Crystal; Theory; Remark; E_c − E_F at the interface [eV]
monolayer WSSe (S side down) on Al(110); ML-r2SCAN+rVV10 with HSE06 band edges; this method failed a lab check; 0.31
monolayer Bi2Te3 on AuAl2(111); ML-r2SCAN+rVV10 with HSE06 band edges; this method failed a lab check; -0.87
monolayer MoSSe (Se side down) on Pb(100); ML-r2SCAN+rVV10 with HSE06 band edges; this method failed a lab check; 0.64
Td-WTe2–SnSe2 monolayer interface; ML-r2SCAN+rVV10 with HSE06 band edges; this method failed a lab check; 0.21
monolayer GaS on NiTe2; ML-r2SCAN+rVV10 with HSE06 band edges; this method failed a lab check; 0.98
1T-TaSe2–BiOBr monolayer interface; ML-r2SCAN+rVV10 with HSE06 band edges; this method failed a lab check; 0.17
ZrTe2–Bi2Te3 monolayer interface; ML-r2SCAN+rVV10 with HSE06 band edges; this method failed a lab check; -0.07
TiSe2–Sb2Te3 monolayer interface; ML-r2SCAN+rVV10 with HSE06 band edges; this method failed a lab check; 0.55